Crystal & Symmetry & System & Theory & Remark & Result \\
\hline
Zr$_3$V$_2$TeO$_{10}$(010) & P2$_1$/c, no. 14 & - & ML-r²SCAN & - & meta-GGA (r2SCAN) adsorption energy for *H -0.30 eV \\
Ni$_{15}$B$_{12}$As$_{15}$Ir(110) & P4mm, no. 99 & - & ML-r²SCAN & - & work function φ 4.92 eV \\
magnesium chloride & Fm$\bar{3}$m, no. 225 & vanadium-on-magnesium substitution & ML-HSE06 & further charges may be stable & ε(+1/0) − E$_v$ 2.50 eV \\
Mg$_2$Sb$_3$Os$_4$Se$_3$ & P1, no. 1 & iron interstitial & an ML model of the study of a defect (r²SCAN, against HSE06's band edges) & further charges may be stable & defect formation energy E$_f$ (E$_F$ at midgap, most favorable chemical potentials) 2.41 eV \\
BaSr$_2$Bi$_2$Sb$_4$O$_{12}$ & Pnma, no. 62 & - & ML-r²SCAN & - & ε$_{inf}$ 4.54 \\
trirutile copper(II) tantalate & - & - & ML-r²SCAN+U & - & formation energy per atom -2.64 eV/atom \\
amorphous Lu55Al30Au15 oxide & - & - & ML-r²SCAN & a learned potential made the glass & estimated band gap including tail states 3.18 eV \\
Mg$_4$CdS$_5$ & I$\bar{4}$m2, no. 119 & - & ML-r²SCAN & - & ε$_{inf}$ 4.08 \\
Ba0.5Pb0.5HfO3/KTaO3 on NaTaO3(001) & - & - & an ML model of a dielectric-dependent hybrid + SOC & this method failed a lab check & conduction-band edge of KTaO$_3$ above that of Ba$_{0.5}$Pb$_{0.5}$HfO$_3$ -0.86 eV \\
Ni2C3O8 & C2/m & - & ML-r²SCANh & - & ε(0) 6.12 \\
Li$_4$V$_6$CoO$_{12}$ & P4$_2$/m, no. 84 & - & ML-r²SCAN+U & - & bulk modulus B$_0$ 156 GPa \\
Sr$_3$LaNb$_3$O$_{12}$(01$\bar{1}$2) & R3, no. 146 & - & ML-r²SCAN & - & ionization energy 5.98 eV \\
Cs2CrO4 & Cmc21 & Cs on Cr's site, in the growth that favours it most & ML-r²SCAN with HSE06 band edges & further charges may be stable & defect formation energy with E$_F$ halfway between the VBM and CBM 4.44 eV \\
K2TlBF6 & Fm-3m & - & ML-r²SCAN+U and HSE06 & - & ε(0) 9.7 \\
BaCa$_6$Ga$_2$S$_8$I$_2$Br$_2$(100) & P2$_1$/c, no. 14 & from the bulk band edges & ML-HSE06 & - & ionization energy 6.47 eV \\
crystalline VWN$_2$/a-Al$_2$O$_3$ & - & - & ML-r²SCAN & a learned potential made the glass; this method failed a lab check & effective work function (EWF) 3.79 eV \\
ErPt$_3$/c-BN(110) Schottky contact & - & - & ML-r²SCAN with HSE06 band edges & this method failed a lab check; 4f levels left out & electron injection barrier 2.65 eV \\
Ba4Bi3MgO12 & Im-3m & - & ML-r²SCAN & - & bulk modulus B$_0$ 122 GPa \\
P42/mnm TaO2(100) on P42/mnm MgTa2O6(101) & - & - & ML-r²SCAN+rVV10 with HSE06 band edges & this method failed a lab check & electron injection barrier 0.44 eV \\
NbRh$_3$/Ge(001) Schottky contact & - & - & ML-r²SCAN with HSE06 band edges & this method failed a lab check & electron injection barrier 0.58 eV \\
TeO(P$_2$O$_7$) & C2/m, no. 12 & fluorine-on-tellurium substitution & ML-DD-RSH-CAM & further charges may be stable & ε(+1/0) − E$_v$ 2.00 eV \\
Nd$_3$PbO(110) & Pm$\bar{3}$m, no. 221 & - & ML-r²SCAN+rVV10 & - & work function φ 2.89 eV \\
Na$_2$PrAsSeS$_3$ & P2$_1$, no. 4 & - & ML-r²SCAN+rVV10 & - & m$_h$* 1.25 mₑ \\
Pnma SrHfO3(001) on P21/c TaON(100) & - & - & ML-r²SCAN+rVV10 & this method failed a lab check & interface separation energy 2.61 J m⁻² \\